Estimates, from a fitted model

For each compound: ML-estimated energy gap [eV]; ML-estimated compression modulus [GPa]; ML-estimated heat of formation [eV/atom]; ML-estimated shear modulus [GPa]; ML-estimated θ_D [K]
PdCd2Li2Br8 2.2 21.8 -1.1 9 150
AlZnSeP 2.8 75 -0.8 39 360
Rb2Ba3Ni4P8O28 4.5 57 -2.6 36 410
K0.2Na1.8TbO3 4.4 77 -2.7 44 400
KLiO [I4/mmm] 4.1 40.1 -1.6 20 400
SrSb2Se4 1.1 30.3 -0.80 16 180
K2La2O16Pr4Si3 5.6 110 -3.5 53 420
RbCoBr0.52Cl2.48 [Pnma] 3.4 20.4 -1.5 9 180